ML estimates:

1. Na3TiTaSi3O12 in Cc: ML-HSE06, of the electrons alone, at long wavelengths Δn 0.036